A fitted model's guesses (not simulated directly).

Formula	Theory	Remark	Result
AgNbO3/LaLuO3 heterojunction, (001) orientation, at the in-plane lattice constant of PbSnO3	an ML model of a dielectric-dependent hybrid + spin-orbit coupling	this method failed a lab check	VBO (AgNbO3 − LaLuO3) 0.43 eV
CaHfO3/La0.5Y0.5ScO3 heterojunction, (001) orientation, at the in-plane lattice constant of Ba0.5Pb0.5TiO3	an ML model of a dielectric-dependent hybrid + spin-orbit coupling	this method failed a lab check	VBO (CaHfO3 − La0.5Y0.5ScO3) -0.53 eV
BaSnO3/Ba0.5Pb0.5Sn0.5Ti0.5O3 heterojunction, (001) orientation, at the in-plane lattice constant of Ba0.5Sr0.5HfO3	an ML model of a dielectric-dependent hybrid + spin-orbit coupling	this method failed a lab check	VBO (BaSnO3 − Ba0.5Pb0.5Sn0.5Ti0.5O3) -0.77 eV
YLuO3/KNbO3 heterojunction, (001) orientation, at the in-plane lattice constant of Ba0.5Sr0.5TiO3	an ML model of a dielectric-dependent hybrid + spin-orbit coupling	this method failed a lab check	VBO (YLuO3 − KNbO3) 0.30 eV
Ba0.5Sr0.5TiO3/NaTa0.5Sb0.5O3 heterojunction, (001) orientation, at the in-plane lattice constant of Ba0.5Sr0.5TiO3	an ML model of a dielectric-dependent hybrid + spin-orbit coupling	this method failed a lab check	VBO (Ba0.5Sr0.5TiO3 − NaTa0.5Sb0.5O3) 0.84 eV
Ca0.5Pb0.5HfO3/LaScO3 on BaSn0.5Ge0.5O3(001)	an ML model of a dielectric-dependent hybrid + spin-orbit coupling	this method failed a lab check	VBO (Ca0.5Pb0.5HfO3 − LaScO3) 1.04 eV
β-Al1.5In0.5O3/β-Al0.75In0.25GaO3 heterojunction, (001) orientation, at the in-plane lattice constant of β-Al1.25In0.25Ga0.5O3	an ML model of a dielectric-dependent hybrid + spin-orbit coupling	this method failed a lab check	VBO (β-Al1.5In0.5O3 − β-Al0.75In0.25GaO3) -0.21 eV
β-Al0.25Ga1.75O3/β-Al0.5In0.5GaO3 heterojunction, (001) orientation, at the in-plane lattice constant of β-Al0.75Ga1.25O3	an ML model of a dielectric-dependent hybrid + spin-orbit coupling	this method failed a lab check	VBO (β-Al0.25Ga1.75O3 − β-Al0.5In0.5GaO3) -0.31 eV
LaScO3/Sr0.5Pb0.5Sn0.5Ge0.5O3 on SrSnO3(001)	an ML model of a dielectric-dependent hybrid + spin-orbit coupling	this method failed a lab check	VBO (LaScO3 − Sr0.5Pb0.5Sn0.5Ge0.5O3) -0.45 eV
β-In0.5Ga1.5O3/β-Al0.25In0.25Ga1.5O3 heterojunction, (010) orientation, at the in-plane lattice constant of β-Al0.25Ga1.75O3	an ML model of a dielectric-dependent hybrid + spin-orbit coupling	this method failed a lab check	VBO (β-In0.5Ga1.5O3 − β-Al0.25In0.25Ga1.5O3) 0.04 eV
Ba0.5Pb0.5Ti0.75Ge0.25O3/Ba0.5Ca0.5Zr0.25Hf0.75O3 on Ba0.5Pb0.5HfO3(001)	an ML model of a dielectric-dependent hybrid + spin-orbit coupling	this method failed a lab check	VBO (Ba0.5Pb0.5Ti0.75Ge0.25O3 − Ba0.5Ca0.5Zr0.25Hf0.75O3) 1.09 eV
K0.5Ag0.5SbO3/SrZrO3 heterojunction, (001) orientation, at the in-plane lattice constant of KTaO3	an ML model of a dielectric-dependent hybrid + spin-orbit coupling	this method failed a lab check	VBO (K0.5Ag0.5SbO3 − SrZrO3) 0.78 eV
β-Al0.75In0.5Ga0.75O3/β-Al0.5Ga1.5O3 heterojunction, (001) orientation, at the in-plane lattice constant of β-Al0.75Ga1.25O3	an ML model of a dielectric-dependent hybrid + spin-orbit coupling	this method failed a lab check	VBO (β-Al0.75In0.5Ga0.75O3 − β-Al0.5Ga1.5O3) 0.19 eV
PbHf0.25Ti0.75O3/SrSnO3 on SrZr0.5Sn0.5O3(001)	an ML model of a dielectric-dependent hybrid + spin-orbit coupling	this method failed a lab check	VBO (PbHf0.25Ti0.75O3 − SrSnO3) 1.55 eV
NaNbO3/SrTiO3 on LaAlO3(001)	an ML model of a dielectric-dependent hybrid + spin-orbit coupling	this method failed a lab check	VBO (NaNbO3 − SrTiO3) -0.38 eV
YScO3/BaZr0.5Sn0.5O3 on SrZrO3(001)	an ML model of a dielectric-dependent hybrid + spin-orbit coupling	this method failed a lab check	VBO (YScO3 − BaZr0.5Sn0.5O3) 0.60 eV